| formula | symmetry | functional | remark | result |
|---|---|---|---|---|
| Li₇Tl₃PtAu₃ | P-4m2, #115 | ML-r²SCAN | - | free-carrier plasma frequency 5.91 eV |
| LuAlOSe | P4/nmm | ML-r²SCAN | without LO-TO splitting | highest-frequency Γ mode without LO–TO splitting 562 cm⁻¹ |